Estimates for ideal, clean interfaces

formula, method, remark, work of separation [J/m²]
film of t-HfO₂(001) on cubic CsAu(110), ML-predicted r2SCAN+rVV10, -, 0.59
CuPd(110)/B-terminated MoB₂(0001) (rhombohedral MoB₂ type), ML-predicted r2SCAN+rVV10, "this method has passed no lab check, and failed one on pairs that react", 3.58
film of hexagonal HfB₂(0001) on rhombohedral YOF(0001), ML-predicted r2SCAN+rVV10, this method failed a lab check: work of separation, 0.88
film of 3C-Ag(111) on tetragonal Sn(110), ML-predicted r2SCAN+rVV10, -, 1.61
film of tetragonal AlInAs₂(112) [zincblende (110)] on tetragonal Cu₂ZnSiTe₄(110), ML-predicted r2SCAN+rVV10, -, 0.77
film of TiO₂(110) (P4₂/mnm) on cubic CeO₂(111), ML-predicted r2SCAN+rVV10, -, 1.05
Im-3m V(100) on Fm-3m CaSe(100), ML-predicted r2SCAN+rVV10, this method failed a lab check: work of separation, 1.02
film of bcc Cs(110) on hexagonal YSi₂(101̄0), ML-predicted r2SCAN+rVV10, -, 0.81
film of orthorhombic Bi₂TeO₆(010) on TiO₂(112) (I4₁/amd), ML-predicted r2SCAN+rVV10, -, 1.48
film of hexagonal WB₂(0001) on orthorhombic AlGaN₂(110) [wurtzite (10-10)], ML-predicted r2SCAN+rVV10, this method failed a lab check: work of separation, 3.69
Mo(110)/CeO₂(110) (fluorite type), ML-predicted r2SCAN+rVV10, this method failed a lab check: a work of adhesion's change between two substrates, 2.27
P-3m1 MgBe2N2(0001) on Fm-3m CaF2(111), ML-predicted r2SCAN+rVV10, -, 0.47
film of orthorhombic OsP₂(010) on orthorhombic Si₂CN₄(100), ML-predicted r2SCAN+rVV10, -, 1.22
Pnma HfSi(110) on Fm-3m KF(100), ML-predicted r2SCAN+rVV10, this method failed a lab check: work of separation, 0.66
film of cubic CoAl(111) on cubic NiAl(111), ML-predicted r2SCAN+rVV10, -, 6.07
film of trigonal Ti₃O(101̄0) on H-phase Ti₂AlN(0001), ML-predicted r2SCAN+rVV10, -, 3.56